Surrogate-model predictions

[estimated HSE06 hybrid DFT] 4H-SiC (P63mc), N on C's site next to interstitial K: binding energy (positive if they attract) (between neutral defects) = 0.43 eV
[ML-predicted HSE06 hybrid DFT] m-hafnium oxide, Te–Ta defect pair (Te_O–Ta_Hf) (remark: shallow levels aren't counted): transition level above valence band (+3/+1) = 1.73 eV
[ML-HSE06 hybrid DFT] wurtzite gallium nitride, O–Mn defect pair (Oᵢ–Mn_Ga) (remark: shallow levels aren't counted): transition level below conduction band (+1/0) = 2.41 eV